| crystal | symmetry | case | functional | remark | result |
|---|---|---|---|---|---|
| junction between InGaAs (87.5% In) and GaAsSb (75% Sb), (001) orientation, at the in-plane lattice constant of InP | - | - | ML-HSE06+SOC | this method failed a lab check | band offset VBM(In0.875Ga0.125As) − VBM(GaAs0.25Sb0.75) -0.5 eV |
| F-43m InAs(110) on a F-43m NbRuSb(100) substrate | - | - | ML-r²SCAN+rVV10 | this method failed a lab check | work of interfacial separation 1.8 J/m2 |
| CaCdSeS | Cm | vacant S site (Va_S) | ML-DD-RSH-CAM | further charges may be stable | ε(1-/0) − E_v 3.4 eV |
| Mg11Ag5Pd3 | I4mm | - | ML-DFT (r2SCAN) | - | estimated E_g 0.0 eV |
| Nb3Au on ZnO(0001) | - | - | ML-r²SCAN with HSE06 band edges | this method failed a lab check | Schottky barrier Φ_n -0.7 eV |
| Sr2Hf4O9F2 | C2 | - | ML-DFT (r2SCAN) | - | estimated E_g 5.0 eV |
| RaO | Fm-3m | Nd on Ra's site | ML-hybrid DFT (HSE06) | further charges may be stable; 4f levels left out | ε(0/1+) − E_v 3.1 eV |
| Fe3Zr/ZrO2 stack | - | - | ML-DFT (r2SCAN) | a learned potential made the glass; this method failed a lab check | gate electrode EWF 3.8 eV |